Surrogate-model predictions

We ran ML-predicted r2SCAN+rVV10 on cubic MgAl2O4 (111) covered by tetragonal BaCu2O2 (100) and found that its interface separation energy is 2.73 J m-2.
When cubic C (110) covered by tetragonal CuBSe2 (110) is calculated with ML-predicted r2SCAN+rVV10, the interface separation energy is 1.47 J m-2.
When defect chalcopyrite ZnIn2Se4 (100) covered by tetragonal TiAlN2 (110) [rock salt (100)] is calculated with ML-predicted r2SCAN+rVV10 (remark: this method failed a lab check: work of separation), the interface separation energy is 0.87 J m-2.
When tetragonal Mn2Au (110) covered by hexagonal Zr (10-10) is calculated with ML-predicted r2SCAN+rVV10, the interface separation energy is 3.2 J m-2.